We used a machine-learned model to estimate what the named method would give for every value below; these are not calculations or measurements. Some random noise has been added.

Q: What is the ML-HSE06 hybrid DFT binding energy E$_b$ for neutral pair from neutral constituents (positive = bound) for substitutional Si complexed with an Al interstitial defect in diamond-cubic germanium? A: 0.58 eV.
As for IrSn<sub>2</sub> on Si(110) with a substitutional indium atom at the interface (remark: an idealized interface), the segregation energy per dopant atom with ML-r2SCAN meta-GGA comes out at -2.29 eV.
Estimated association energy (> 0 is attractive) for neutral pair from neutral constituents for the (Cr_i–P_Sb) defect complex in zinc-blende gallium antimonide (F-43m, No. 216) (ML-HSE06 hybrid DFT): 0.58 eV.
In the case of W at an interstitial site neighboring Au at an interstitial site in silicon, the E_bind for neutral defects (positive means attraction) from ML-HSE06 hybrid DFT is 0.9 eV.
The bulk-to-interface transfer energy (dopant energy at the best interface site minus that in the semiconductor) that ML-r2SCAN meta-GGA assigns to the amorphous Ta<sub>0.7</sub>Ga<sub>0.3</sub>O<sub>2.2</sub>/Si(001) heterointerface hosting indium on the Si sublattice (remark: an idealized interface; a learned potential made the glass) is about -0.5 eV.
In ML-HSE06 hybrid DFT, the E<sub>bind</sub> for neutral pair from neutral constituents (positive means attraction) associated with Ba on Ge's site next to interstitial Mo in diamond-cubic Ge (Fd-3m) is 2.2 eV.
Q: What is the ML-r2SCAN meta-GGA relaxed work of adhesion for Nb(110) bonded to Ta<sub>2</sub>B(101) with sulfur impurities at 1.1e15 cm⁻² in between (remark: not checked against measurements)? A: about 2.7 J/m².
Entry for the interface between TiN(001) and MgO(110) containing a sheet density of 4.0e14 hydrogen atoms per cm² (remark: this method failed a lab check: a work of adhesion's change between two substrates): ML-r2SCAN+rVV10 relaxed separation work = 1.68 J/m².
Based on ML-HSE06 hybrid DFT, the binding energy (positive if they attract) (between neutral defects) for a substitutional Br impurity at the As site adjacent to the Ta interstitial in GaAs is estimated at 0.6 eV.
Estimated separation energy per unit area (after relaxation, impurity kept on the side that minimizes the energy) for a film of Sn(100) on CoSi<sub>2</sub>(110) with sulfur at 1.33 monolayer coverage at the interface (remark: this method has passed no lab check, and failed one on pairs that react) (ML-r2SCAN+rVV10): 1.3 J/m².
